Output of a DFT surrogate (not simulated directly).

SrTaO2N in P-421m | ML-r2SCAN meta-GGA | effective mass of a hole (m*$_{h}$): 0.7 m_0
zinc blende ZnO, N substituting for O | ML-r2SCAN with HSE06 band edges (remark: further charges may be stable) | donor level (1+/0) above E$_{v}$: 0.6 eV
Sc2Te2PbO2 in P2/m | ML-r2SCAN meta-GGA | elastic shear modulus: 28 GPa
Hf (10$\bar{1}$0) [P6$_{3}$/mmc] deposited on WSe$_{2}$ (0001) [P6$_{3}$/mmc] | ML-r2SCAN+rVV10 with HSE06 band edges (remark: this method failed a lab check) | barrier height Φ$_{Bn}$: 0.6 eV
Zn$_{3}$S$_{2}$Se in Cc, No. 9 | ML-r2SCAN meta-GGA | optical permittivity ε$_{opt}$: 5.8
La$_{8}$P$_{3}$S$_{5}$ in C222, No. 21 | ML-r2SCAN+rVV10 | predicted band gap: 0.0 eV
P$_{12}$O$_{25}$ in Pmn2$_{1}$, No. 31, (160) facet, from the bulk band edges | ML-HSE06 hybrid DFT | ionization energy: 8.6 eV
MnSb (10$\bar{1}$0) [P6$_{3}$/mmc] deposited on HfZrO$_{4}$ (001) [P$\bar{1}$] [baddeleyite (001)] | ML-r2SCAN+rVV10 with HSE06 band edges (remark: this method failed a lab check) | barrier height Φ$_{Bn}$: 1.4 eV
barium nitride (Ba$_{3}$N$_{2}$) in P$\bar{3}$m1, No. 164, (0001) facet | ML-RPBE | E$_{ad}$ of O using RPBE: -0.9 eV
93.3SiO2·3.6Al2O3·3.1TiO2 glass | an ML model of a learned potential | specific mass: 2.2 g/cm³
tetralithium orthosilicate (Li$_{4}$SiO$_{4}$) in P4$_{2}$/n, No. 86, N substituting for O | ML-r2SCAN with HSE06 band edges (remark: further charges may be stable) | acceptor level (0/1−) above E$_{v}$: 3.3 eV
YbTeIBr$_{2}$ in C2/m, No. 12 | ML-r2SCAN meta-GGA | formation enthalpy: -1.3 eV/atom
film of Bi$_{2}$MoO$_{6}$ (100) [Pca2$_{1}$] on Sn (101) [I4$_{1}$/amd] | ML-r2SCAN+rVV10 (remark: this method failed a lab check) | work of separation: 0.8 J m-2
C17H15NS in P21 | ML-r2SCAN+rVV10 | predicted band gap: 2.9 eV
interface of InGaAs (In content 12.5%) with AlGaAs (Al content 12.5%), pseudomorphic on Al$_{0.4375}$Ga$_{0.5625}$As(001) | ML-HSE06 + spin-orbit coupling (remark: this method failed a lab check) | ΔE$_{c}$ (Al$_{0.125}$Ga$_{0.875}$As relative to In$_{0.125}$Ga$_{0.875}$As): 0.2 eV
KCl (100) [Fm$\bar{3}$m]/LiTa$_{3}$O$_{8}$ (110) [C2/c] heterointerface | ML-r2SCAN+rVV10 with HSE06 band edges | ΔE$_{v}$ (KCl relative to LiTa$_{3}$O$_{8}$): 0.8 eV
BaAg2O2 in P-3m1 | ML-r2SCAN meta-GGA | bulk elastic modulus: 79 GPa
GaAlB$_{2}$As$_{4}$ in Imm2, No. 44 | ML-r2SCAN meta-GGA | predicted band gap: 1.0 eV
iron(III) tantalate (FeTaO$_{4}$) in P2/c, No. 13, (001) facet | an ML model of the study of adsorption in HSE06 (starting from r2SCAN's structures) | HSE06 ΔE$_{ads}$(O): 3.5 eV
LaPt$_{2}$Ru$_{3}$ in P6/mmm, No. 191 | ML-r2SCAN meta-GGA | predicted band gap: 0.0 eV
Na2SrMg(PO4)2 in P21/c | ML-r2SCAN meta-GGA (remark: without LO-TO splitting) | top zone-centre optical mode: 1138 1/cm
Fe$_{2}$V$_{3}$Sb(AsO$_{4}$)$_{6}$ in P1, No. 1 | ML-r2SCAN+U | bulk elastic modulus: 127 GPa
RaGe$_{7}$P$_{12}$ in R$\bar{3}$, No. 148, (11$\bar{2}$0) facet | ML-r2SCAN meta-GGA | ionization energy: 4.9 eV
La2NiRh2 in Cmce | ML-r2SCAN meta-GGA | bulk elastic modulus: 99 GPa